Surrogate-model predictions

formula, space group, system, method, result
CdTe, -, "mobile interstitial Sn in the +2 charge state, zinc-blende", surrogate HSE06, long-range migration barrier 0.89 eV
rock-salt MgO, -, interstitial Ga in the -1 charge state, surrogate r2SCAN, activation energy for migration 0.81 eV
SnO, -, "Br atom at an interstitial site with charge +1, tetragonal", ML-HSE06, rate-limiting migration barrier 0.74 eV
ZnS, -, "interstitial Br atoms with charge -1, zinc-blende", ML-predicted HSE06, migration barrier 0.63 eV
ZnO, -, "Zn-site Ge with an adjacent Zn vacancy in charge state 0, wurtzite", estimated HSE06, long-range migration barrier 1.77 eV
tetragonal SrTiO3, -, "interstitial Si atom, q = 0", ML-HSE06, migration barrier 1.3 eV
Y2O3, Ia-3, "Co(i) in the +2 charge state, bixbyite", estimated r2SCAN, hopping barrier for long-range diffusion 1.14 eV
fcc Pt, -, F in interstitial configuration, ML-r2SCAN, activation energy for migration 0.99 eV
SiC, F-43m, "iodine migration by the vacancy mechanism, 3C, on Si's site, paired with a vacancy of Si, charge 0", ML-estimated r2SCAN, hopping barrier for long-range diffusion 4.32 eV
TaC, Fm-3m, "vacancy-mediated Ga_Ta (V_Ta partner), rock-salt", surrogate r2SCAN, migration enthalpy 4.76 eV
fcc Rh, -, N_Rh–V_Rh complex, estimated r2SCAN, activation energy for migration 1.26 eV
GeO2, P3121, "interstitial Sb atoms in the +5 charge state, α-quartz", ML-predicted HSE06, migration enthalpy 1.67 eV
CoSi2, -, "Si-site C with an adjacent Si vacancy, fluorite-type", ML-estimated r2SCAN, activation energy for migration 1.86 eV
ZrSiO4, I41/amd, "migration of interstitial As, zircon-type, charge +3", ML-predicted r2SCAN, migration energy 1.31 eV
WS2, P63/mmc, "migration of interstitial calcium, bulk 2H, charge +2", ML-estimated r2SCAN, diffusion barrier 1.35 eV
YF3, -, "W(i) carrying total charge +4, orthorhombic", surrogate HSE06, migration enthalpy 2.19 eV
GaAs, -, "Y_i, q = +3, zinc-blende", ML-predicted r2SCAN, long-range migration barrier 1.67 eV
fcc Ni, -, P(Ni) diffusing via V(Ni), surrogate r2SCAN, migration barrier 1.18 eV
ZrO2, -, "Ge interstitial in charge state -2, monoclinic", estimated HSE06, energy barrier for diffusion (excluding formation) 1.81 eV
GaN, P63mc, "+3 state of interstitially diffusing Lu, wurtzite", ML-HSE06, migration barrier 1.54 eV
GaP, F-43m, "+4 state of Hf on interstitial sites, zinc-blende", ML-r2SCAN, rate-limiting migration barrier 2.25 eV
rutile SnO2, -, interstitially diffusing Ta in the +1 charge state, surrogate r2SCAN, migration enthalpy 1.48 eV
BN, F-43m, "interstitial lanthanum diffusion, zinc-blende, charge +3", ML-predicted HSE06, migration barrier 2.99 eV
monoclinic HfO2, -, Au_i^+1, ML-estimated HSE06, rate-limiting migration barrier 2.38 eV
Al2O3, C2/m, "As_O with a neighbouring V_O, q = -1, θ-phase", ML-predicted r2SCAN, long-range migration barrier 4.2 eV
garnet Y3Al5O12, -, Br atom at an interstitial site [+1], surrogate r2SCAN, kinetic barrier to long-range diffusion 1.06 eV
zinc-blende ZnTe, -, H interstitial with charge +1, ML-predicted HSE06, migration barrier 0.52 eV
C, -, "interstitial Pt atoms with charge +1, diamond-cubic", ML-predicted r2SCAN, kinetic barrier to long-range diffusion 3.59 eV
wurtzite AlN, -, Re atom at an interstitial site with charge +1, ML-predicted HSE06, activation energy for migration 2.52 eV
Ge, Fd-3m, "Te migration by the interstitial mechanism, diamond-cubic, charge +1", ML-estimated r2SCAN, diffusion barrier 1.35 eV
In2O3, Ia-3, "Cl_O + V_O complex [+1], bixbyite", ML-HSE06, migration barrier 2.74 eV
SiGe, F-43m, "interstitial La diffusion, ordered zinc-blende, charge +1", ML-HSE06, energy barrier for diffusion (excluding formation) 1.84 eV